Machine-learning estimates for possibly hypothetical materials

Ca₂LaNiCo₂Sn₃ (space group Amm2) by ML-r²SCAN => elastic modulus (E) 91 GPa
Sc₂Cu₃FeO₆ (space group I4/mmm) by ML-r2SCAN+U => elastic modulus (E) 123 GPa